{"formula": "La₃MgAl₃Ge₂", "sg": "#58", "xc": "ML-r2SCAN meta-GGA", "interband ε2 at 0.75 eV": 32.9}
{"formula": "ZrAu₅Sb", "sg": "#123", "xc": "ML-r2SCAN meta-GGA", "interband ε2 at 0.75 eV": 49.2}
{"formula": "CoSe₂ (cobalt diselenide)", "sg": "#58", "xc": "ML-r2SCAN meta-GGA", "interband ε2 at 0.75 eV": 15.5}
{"formula": "Pd3PtGa4", "sg": "R3", "xc": "ML-r2SCAN meta-GGA", "interband ε2 at 0.75 eV": 25.9}
{"formula": "Au2In3Al", "sg": "P-4m2", "xc": "ML-r2SCAN meta-GGA", "interband ε2 at 0.75 eV": 31.4}
{"formula": "Pt₂BeGa", "sg": "#123", "xc": "ML-r2SCAN meta-GGA", "interband ε2 at 0.75 eV": 16.2}
{"formula": "Ce₆MgRh₃", "sg": "#8", "xc": "ML-r2SCAN meta-GGA", "interband ε2 at 0.75 eV": 62}
{"formula": "Mg3Zn6Ga3Pt4", "sg": "P2/m", "xc": "ML-r2SCAN meta-GGA", "interband ε2 at 0.75 eV": 59}
{"formula": "Ir3Pd4Zn", "sg": "I4/mmm", "xc": "ML-r2SCAN meta-GGA", "interband ε2 at 0.75 eV": 110}
{"formula": "YNi₃Zn₂", "sg": "#191", "xc": "ML-r2SCAN meta-GGA", "interband ε2 at 0.75 eV": 51}
{"formula": "La5Cu6", "sg": "P1", "xc": "ML-r2SCAN meta-GGA", "interband ε2 at 0.75 eV": 69}
{"formula": "Pu₂Co₅Ni₂Pd₃Pt₅", "sg": "#5", "xc": "ML-r2SCAN meta-GGA", "interband ε2 at 0.75 eV": 62}
{"formula": "La₃Rh₈Bi", "sg": "#160", "xc": "ML-r2SCAN meta-GGA", "interband ε2 at 0.75 eV": 64}
{"formula": "LaCoGa₃", "sg": "#107", "xc": "ML-r2SCAN meta-GGA", "interband ε2 at 0.75 eV": 48.2}
{"formula": "Y₁₅Al₆Pt₁₁W", "sg": "#166", "xc": "ML-r2SCAN meta-GGA", "interband ε2 at 0.75 eV": 43.0}
{"formula": "MnCo₂Al₃", "sg": "#123", "xc": "ML-r2SCAN meta-GGA", "interband ε2 at 0.75 eV": 36.0}